monoclinic HgSn₄Sr₂BaSe₈ (P2/m)
functional: ML-r2SCAN+rVV10
vibrational Helmholtz free energy at 600 K: -243 meV/atom

CaAg2SnS4 (I222)
functional: ML-r2SCAN
vibrational Helmholtz free energy at 600 K: -188 meV/atom